Estimated by a model fitted to DFT

Formula & Functional & Remark & Result \\
\hline
P63/mmc Os(0001) on P63/mcm Sc5Si3(0001) & ML-r2SCAN+rVV10 & - & work of interfacial separation 3.79 J/m2 \\
cubic HfB$_{12}$ (111)/hexagonal Nb$_2$AlC (0001) junction & ML-r2SCAN+rVV10 & - & work of interfacial separation 7.97 J/m2 \\
SnO$_2$ (110)–Bi (0001) interface & ML-r2SCAN+rVV10 & this method failed a lab check: a work of adhesion's change between two substrates & work of separation (WoS) 0.7 J/m2 \\
monoclinic Ta$_2$O$_5$ (100)/rhombohedral NaBiO$_3$ (0001) junction & ML-r2SCAN+rVV10 & - & work of interfacial separation 0.43 J/m2 \\
hexagonal YCu$_5$ (10$\bar{1}$0)/bcc V (100) junction & ML-r2SCAN+rVV10 & - & work of interfacial separation 3.36 J/m2 \\
I4/mcm V5Si3(110) on Im-3m Li(111) & ML-r2SCAN+rVV10 & - & work of interfacial separation 2.41 J/m2 \\
cubic SrTl (100)/orthorhombic La$_3$TaO$_7$ (001) junction & ML-r2SCAN+rVV10 & this method failed a lab check: work of separation & work of interfacial separation 0.71 J/m2 \\
β-Ta$_2$N (11$\bar{2}$$\bar{1}$)/orthorhombic HfSi$_2$ (001) junction & ML-r2SCAN+rVV10 & - & work of interfacial separation 4.06 J/m2 \\